Machine-learning estimates, not calculations

## 4H-carborundum, As-for-C substitution paired with interstitial vanadium
ML-estimated HSE06 results
remark: shallow levels aren't counted
trap level Et − Ev (4+/3+): 0.18 eV

## α-Al2O3, Ga on the Al sublattice adjacent to a single Sn atom replacing Al
ML-HSE06 results
remark: shallow levels aren't counted
-1/-3 transition level relative to the CBM (downward): 0.43 eV

## wurtzite AlN (P63mc), nearest-neighbour pair of substitutional Sn on the Al site and one Sc atom in place of a host Al atom
ML-estimated HSE06 results
remark: shallow levels aren't counted
thermodynamic +1/-1 level above the valence band: 4.36 eV

## zinc-blende CdTe, C on the Cd sublattice as a nearest neighbour of Cr at an interstitial site
surrogate HSE06 results
binding energy of the complex formed via C_Cd(0) + Cr_i(0) → C_Cd–Cr_i(0): 0.91 eV

## monoclinic HfO2 (P21/c), As on Hf's site next to Lu on Hf's site
ML-HSE06 results
fixed-charge binding energy (q = -2): -0.04 eV

## wurtzite ZnO, Be on Zn's site next to Te on O's site
ML-predicted HSE06 results
remark: shallow levels aren't counted
E(+3/+2) − E_VBM: 0.16 eV

## In0.5Ga0.5As, with In and Ga in alternate (001) planes (the real alloy is mostly random), substitutional Cd on the Ga site adjacent to an empty As lattice site
estimated HSE06 results
equilibrium binding energy at mid-gap: 0.88 eV

## cubic Sc2O3 (Ia-3), Li_Sc-V_O pair
surrogate HSE06 results
binding energy (positive if they attract) (Li_Sc(0) + v_O(+2) → Li_Sc–v_O(+2)): 1.05 eV

## rhombohedral LaAlO3, Cd_Al-Cl_i pair
ML-estimated HSE06 results
remark: shallow levels aren't counted
location of ε(0/-1) above the valence band edge: 2.25 eV

## Si2N2O (Cmc21), 1NN complex of the S-on-N substitution with substitutional Ga on the Si site
surrogate HSE06 results
binding energy (positive if they attract) (Ga_Si(-1) + S_N(-1) → Ga_Si–S_N(-2)): -0.22 eV

## bixbyite Y2O3, O-site Se with an adjacent O vacancy [-2]
ML-predicted r2SCAN results
energy barrier for diffusion (excluding formation): 3.07 eV

## monoclinic ZrO2 (P21/c), P on Zr's site next to Ti on Zr's site
ML-predicted HSE06 results
remark: shallow levels aren't counted
+4/+3 charge-state transition energy above the VBM: 0.08 eV

## α-quartz SiO2, nearest-neighbor pair of Sc substituting for Si and P at an O site
ML-HSE06 results
binding energy of the complex formed via P_O(0) + Sc_Si(-1) → P_O–Sc_Si(-1): 0.47 eV

## bixbyite In2O3 (Ia-3), Be_In-V_In complex
ML-estimated HSE06 results
charge-conserving binding energy for Be_In(+1) + v_In(0) → Be_In–v_In(+1): 1.45 eV

## α-GaN, nearest-neighbor pair of substitutional Mn on the Ga sublattice and substitutional Ge on the Ga sublattice
ML-predicted HSE06 results
binding energy for all-neutral constituents: 2.12 eV

## AlAs (F-43m), B_Al–V_Al complex [-3], zinc-blende
ML-predicted r2SCAN results
migration enthalpy: 2.24 eV